Properties predicted by machine learning (not first-principles results):

Sr₃Re/amorphous HfO₂ interface, with 4.5 O/nm² at the interface by ML-r2SCAN (remark: a learned potential made the glass) => unrelaxed work of separation 2.82 J/m²
tetragonal CdZnTe₂(100) [zincblende (110)]/cubic Si(100), coincidence cell 2 by ML-r2SCAN+rVV10 (remark: this method failed a lab check) => work of separation 1.19 J/m²
Mo(110)–C(001) (diamond type) interface by ML-r2SCAN+rVV10 with HSE06 band edges => electron barrier 4.25 eV
scandium zirconate (Sc₄Zr₃O₁₂) (space group P1̄), O vacancy defect (Vac_O) by ML-DD-RSH-CAM (remark: further charges may be stable) => transition level above valence band (+1/0) 5.14 eV
1L-GaSe in contact with PtTe by ML-r2SCAN+rVV10 => unrelaxed work of separation 0.28 J/m²
CaHf₃N₅Y (space group P6̄) by ML-r2SCAN => plasma frequency 4.04 eV
silver selenite (Ag₂SeO₃) (space group Fd3̄m) by ML-r2SCAN => hole mass 3.21 m_e
lithium orthogermanate (Li₄GeO₄) (space group Cmcm), Sb replacing Ge (Sb_Ge), at the defect's most favorable μ limit by ML-r2SCAN with HSE06 band edges (remark: further charges may be stable) => formation energy with Fermi level in mid gap 0.83 eV